Learned estimates of DFT results for possibly hypothetical materials (not first-principles results)

formula; symmetry; functional; n at 589 nm
Co2ZnBeF10; P63mc; ML-r2SCAN+U shifted to the HSE06 gap; 1.59
SnSrNa2Cl6; R3; ML-r2SCAN+rVV10 shifted to the HSE06 gap; 1.83
YCsSiSe4; P212121; ML-r2SCAN+rVV10 shifted to the HSE06 gap; 2.39
Rb2NpO2I4; C2/m; ML-r2SCAN+rVV10 shifted to the HSE06 gap; 2.25